Estimates, from a fitted model

NaGaGe3O8's ML-estimated bandgap is 4.82 eV.
MoO₇Se₂'s ML-estimated bandgap is 3.10 eV.
MnNbO₆P's ML-estimated bandgap is 2.90 eV.
Br₃FeRb's ML-estimated bandgap is 3.83 eV.